Estimates, from a fitted model

For each compound: ML-estimated elastic constant c11 [GPa]; ML-estimated volume per atom [Å³]; ML-estimated Debye θ [K]
GdGa3, 121 19.51 260
NaBiSeO, 92 20.6 210
Co0.95Mg0.05, 246 11.53 450
Sr(HO)2, 87 11.96 340
Li0.9Rb0.1Br, 38.1 23.4 230
VReS4, 179 17.30 270
Sr0.99Mn0.01H2O2, 89 11.72 330
In0.96FeCo2Sn0.04, 197 13.21 330
Zr3As4, 202 19.24 340
ErTa, 144 23.4 200
Ti0.24V0.76, 184 14.63 340
Si3Ru1.5Ni0.5, 298 13.46 490
Yb0.35V0.65, 117 19.08 210
cubic YNi4Sb12 (Im-3, cubic), 158 22.7 270
Fe2.925Ca0.081Mg0.069Al1.9Ge2.82Sn0.18O12, 284 10.16 610
Ti0.27Mn0.73, 181 13.06 440